{"formula": "P63/mmc Zn(0001) on Pa-3 RuS2(100)", "xc": "ML-r2SCAN+rVV10", "remark": "this method failed a lab check", "work of separation (WoS) [J m⁻²]": 1.18}
{"formula": "Cd2CoUO6", "sg": "Fm-3m", "xc": "ML-r2SCAN+U", "bulk elastic modulus [GPa]": 158}
{"formula": "Hf4B2AsTe", "sg": "P4/nmm", "xc": "ML-DFT-r2SCAN", "bulk elastic modulus [GPa]": 125}
{"formula": "a-SiO2/a-HfO2 interface with In–Ti oxide interlayer (cation ratio 75:25)", "xc": "ML-DFT-r2SCAN", "remark": "a learned potential made the glass; this method failed a lab check; the HfO2 is largely crystalline", "ΔV_T [V]": -0.111}
{"formula": "IrCo on amorphous SiO2", "xc": "ML-DFT-r2SCAN", "remark": "a learned potential made the glass; this method failed a lab check", "Φ_m,eff [eV]": 4.71}
{"formula": "melt-quenched amorphous Se0.3Mg0.29Te0.24P0.17", "xc": "ML-DFT-r2SCAN", "remark": "a learned potential made the glass", "DC dielectric constant": 13.8}
{"formula": "Ti2Y", "sg": "P6/mmm", "case": "(20-21) surface", "xc": "ML-r2SCAN+rVV10", "work function Φ [eV]": 3.35}
{"formula": "Sr2CuWO6", "sg": "C2/m", "case": "Sb on O's site", "xc": "ML-r2SCAN with HSE06 band edges", "remark": "further charges may be stable", "(0/−1) acceptor level above the valence band [eV]": 2.42}